Estimates for ideal, clean interfaces

{"formula": "Pnma ZrPtGe(001) on P41212 Ti5Si4(001)", "xc": "surrogate r2SCAN+rVV10", "work of separation (WoS) [J/m^2]": 3.8}
{"formula": "cubic Ag3PO4 (110)/orthorhombic Zn2SnO4 (010) [spinel (110)]", "xc": "surrogate r2SCAN+rVV10", "work of separation (WoS) [J/m^2]": 1.7}
{"formula": "Ce(111) on Y2Si2O7(111) (thortveitite structure)", "xc": "surrogate r2SCAN+rVV10", "remark": "this method failed a lab check: a work of adhesion's change between two substrates", "interfacial cleavage energy [J/m^2]": 1.5}
{"formula": "Fm-3m Au(110) on Fd-3m SrPd2(111)", "xc": "surrogate r2SCAN+rVV10", "work of separation (WoS) [J/m^2]": 2.4}
{"formula": "cubic Au (100)/orthorhombic SrCaSi (001)", "xc": "surrogate r2SCAN+rVV10", "remark": "this method failed a lab check: work of separation", "work of separation (WoS) [J/m^2]": 2.3}
{"formula": "Pm-3m TbMg(100) on Pnma CaTiO3(010)", "xc": "surrogate r2SCAN+rVV10", "remark": "this method failed a lab check: work of separation", "work of separation (WoS) [J/m^2]": 3.6}
{"formula": "cubic NiSi2 (111)/trigonal CaI2 (0001)", "xc": "surrogate r2SCAN+rVV10", "remark": "this method failed a lab check: work of separation", "work of separation (WoS) [J/m^2]": 0.3}
{"formula": "rhombohedral RbPrSe2 (10-14)/cubic AlSb (110)", "xc": "surrogate r2SCAN+rVV10", "work of separation (WoS) [J/m^2]": 0.5}
{"formula": "P42/mnm RuO2(100) on P-62m Pd2Si(10-10)", "xc": "surrogate r2SCAN+rVV10", "work of separation (WoS) [J/m^2]": 2.2}
{"formula": "hexagonal Be (0001)/trigonal Sb2Te (0001)", "xc": "surrogate r2SCAN+rVV10", "work of separation (WoS) [J/m^2]": 0.7}
{"formula": "hexagonal Ti3Al (0001)/cubic YB6 (111)", "xc": "surrogate r2SCAN+rVV10", "work of separation (WoS) [J/m^2]": 4.1}
{"formula": "Cd(0001) on TaSi2(10−11) (C40 structure)", "xc": "surrogate r2SCAN+rVV10", "remark": "this method has passed no lab check, and failed one on pairs that react", "interfacial cleavage energy [J/m^2]": 1.6}